Machine-learning estimates, not calculations

| Crystal | Theory | Ideal work of separation [J m-2] |
|---|---|---|
| tetragonal Ba$_{2}$Nb$_{5}$O$_{9}$(001)/cubic RuAl(110) | estimated r2SCAN+rVV10 | 2.17 |
| P-6m2 TaN(10-10) on I4/mmm Mn2Au(001) | estimated r2SCAN+rVV10 | 2.7 |